# Predictions of a model fitted to DFT for possibly hypothetical materials (not simulated directly)

Crystal; Space group; Case; Theory; Remark; Result
Pd13Se49S38 glass (at.%); -; -; ML-r2SCAN+rVV10; a learned potential made the glass; modulus of elasticity 15.6 GPa
Fr2KInI4; P2/m; -; ML-r2SCAN+rVV10; -; heat of formation -1.37 eV atom⁻¹
Y8CoZn2; C2/m; -; ML-r²SCAN; -; elastic shear modulus 23.4 GPa
Ta4MoS8; P-3m1; -; ML-r2SCAN+rVV10; -; predicted band gap 0.00 eV
Nb5Mn3; Im-3m; -; ML-r²SCAN; -; Drude plasma energy ħΩ_p 5.38 eV
Rb2SnF6; P63mc; neutral vacancy on the F sublattice (VF), F-rich chemical potentials; ML-r²SCAN; -; E_f 4.97 eV
W2Pt3Sb2; C2/m; -; ML-r²SCAN; -; heat of formation -0.11 eV atom⁻¹
SrP; P-62m; -; ML-r2SCAN+rVV10; without LO-TO splitting; highest phonon wavenumber at q = 0 (without LO–TO splitting) 441 cm^-1